Neural-network predictions for known or invented materials (not calculations)

## SrZr2O5 (space group Cmce)
ML-HSE06, on the structure from r²SCAN results
ion-clamped dielectric constant from the HSE06 hybrid functional: 3.79